formula  space group  functional  width of hyperbolic range [eV]
As16Bi7Sc32Te8Zn  Cmmm  ML-r2SCAN+rVV10  0.00